About these data: all values are estimated by a machine-learned model of the named method and are neither calculated nor measured. Some random noise has been added.

[estimated r2SCAN] The relaxed work of separation for A-type sesquioxide-type La2O3(0001) coated with Bi(0001), with S at 4.2 atoms per nm² at the boundary (remark: not checked against measurements) is 0.30 J/m2.
Applied to the In(101)/rutile-type RuO2(110) interface with F at 9.2 atoms per nm² (remark: not checked against measurements), estimated r2SCAN gives the relaxed work of adhesion as 1.7 J/m².
The relaxed work of separation (impurity left on the energetically preferred surface) that estimated r2SCAN+rVV10 assigns to rock salt-type MgO(110) coated with K(110), with 1.4e15 atoms/cm² of B at the boundary (remark: this method failed a lab check: a work of adhesion's change between two substrates) is about 1.1 J/m².
When tetragonal zirconia-type HfO2(001) coated with Ta(110), with H impurities at 7.9e14 cm⁻² at the boundary (remark: this method failed a lab check: a work of adhesion's change between two substrates) is treated with estimated r2SCAN+rVV10, the work of adhesion (energy per area to part the interface into relaxed surfaces, leaving the impurity where the energy is lower) is 1.5 J/m².
Note that the estimated r2SCAN+rVV10 separation energy per unit area (after relaxation, impurity kept on the side that minimizes the energy) for the In(101)-on-Sr-ended SrMoO3(001) (cubic perovskite structure) interface carrying O at an areal density of 6.4 nm^-2 (remark: this method has passed no lab check, and failed one on pairs that react) is 1.5 J/m².
Estimated r2SCAN+rVV10 relaxed interfacial work of separation for the Ag(001)/Ru-ended RuSi(111) (caesium chloride structure) interface with 7.7 atoms of Al per square nanometre (remark: this method has passed no lab check, and failed one on pairs that react): about 2.6 J/m2.
For the relaxed work of adhesion of an overlayer of Cr(110) on baddeleyite-type HfO2(-111) with 9.2 atoms of Al per square nanometre at the buried interface (remark: this method failed a lab check: a work of adhesion's change between two substrates), estimated r2SCAN+rVV10 yields 1.5 J/m².
Using estimated r2SCAN+rVV10, we find that the relaxed work of adhesion for rock salt-type SrO(001) coated with In(101), with 11.8 Ti atoms per square nanometre at the boundary (remark: this method failed a lab check: a work of adhesion's change between two substrates) is 1.6 J/m².
Evaluating the relaxed film-substrate work of separation for CoAl(110) in contact with Ta-ended TaN(10-11) (tungsten carbide structure) across an interface containing 7.8 atoms of N per square nanometre (remark: not checked against measurements) with estimated r2SCAN gives 2.94 J/m2.
With estimated r2SCAN+rVV10, the relaxed separation work for C-ended ζ-Fe2N-type W2C(110) coated with Mo(110), with 0.67 ML of N at the boundary (remark: this method has passed no lab check, and failed one on pairs that react) is 2.8 J/m².
Entry for Os(0001) on B-type pentoxide-type Nb2O5(111) with Zr at a dose of 7.9e14 cm^-2 where the two meet (remark: this method failed a lab check: a work of adhesion's change between two substrates): estimated r2SCAN+rVV10 relaxed work of adhesion = 3.5 J/m².
We report the estimated r2SCAN+rVV10 work of adhesion (energy per area to part the interface into relaxed surfaces, leaving the impurity where the energy is lower) for an interface holding N at a coverage of 1/3 ML between Mo(110) and Ti-ended PbTiO3(100) (tetragonal perovskite structure) (remark: this method failed a lab check: a work of adhesion's change between two substrates) as 1.24 J/m2.
For the work of adhesion (energy per area to part the interface into relaxed surfaces, leaving the impurity where the energy is lower) of MnP-type NiGe(210) coated with Cu(111), with H at a coverage of 0.16 ML at the boundary (remark: this method has passed no lab check, and failed one on pairs that react), estimated r2SCAN+rVV10 yields 2.36 J/m2.
The table lists the estimated r2SCAN relaxed interfacial work of separation for an overlayer of Cu(001) on pseudobrookite-type Ta3N5(110) with S impurities at 6.2e14 cm⁻² at the buried interface (remark: not checked against measurements) as 0.3 J/m2.
